Rough figures, taken from calculations and perturbed at random

Within approximate HSE06 hybrid DFT, the In-Sn pair (InGa–SnGa) in GaN (gallium nitride) is found to have an E_bind (neutral pair from neutral constituents, energy released on pairing) of -0.06 eV.